ErPt3 on InGaAs2(001) by ML-r2SCAN with HSE06 band edges (remark: this method failed a lab check; 4f levels left out) -> E_c − E_F at the interface -0.05 eV
Ni/3C-SiC(100) contact by ML-r2SCAN with HSE06 band edges (remark: this method failed a lab check) -> E_c − E_F at the interface 0.70 eV